Approximate values from a learned model for possibly hypothetical materials (not calculations):

| Formula | Space group | Case | Theory | E_mig [eV] |
|---|---|---|---|---|
| CaLaFeSnO6 | Pc | Sn migration by the interstitial mechanism, charge: 2, path: the easiest | ML-r²SCAN on a learned potential's paths | 0.9 |